Estimates, from a fitted model

# ML-estimated ion-clamped dielectric constant; ML-estimated ΔH_f [eV/atom]; ML-estimated bulk modulus B [GPa]; ML-estimated Young's modulus [GPa]
Ni0.18O6.39Pb1.83Ta1.82 5.5 -2.37 112 135
Bi2Sn2O7 [Fd-3m] 5.2 -1.66 170 205
ErScO3 4.1 -3.94 177 230
Ba3Cs2S4 4.0 -2.01 27.8 38.1
Ca2Tm3Br13 3.3 -2.20 17.5 22.5
Cd0.96Mg0.04Se 6.0 -0.75 52 41.5
Bi1.94La0.06Te3 34 -0.20 34.8 47.6
MoBr4O 5.6 -0.88 12.9 19.6
In2Te4S11 8 -0.20 22.0 33.4
Al0.56In0.021La0.009Ga0.41N 4.6 -1.21 194 280
LaGa2N3 6.2 -0.97 149 194
Ni3(SbO4)2 4.1 -1.49 187 218
Na0.75Ag0.25Cl [Fm-3m] 2.6 -1.75 28.0 29.8
Ba2PN3 5.1 -1.15 84 94
AlO (aluminum(II) oxide) 3.9 -2.82 127 171
Rb6LaZn3Cl15 2.6 -2.09 17.9 21.1
Ca3As7Sb3 15 -0.56 42.5 59
Cu2ZnSnS1.66Se2.34 8 -0.53 65 70
CaGd3O7 4.2 -3.35 134 154
KNdO2 3.5 -2.93 76 115
Sr3MnNb2O9 4.5 -3.09 144 180
Sr2Ni2Fe12O22 5.4 -1.86 172 171
Zn2In4CoS9 6.3 -0.78 67 71
TiTmS3 9 -1.93 80 103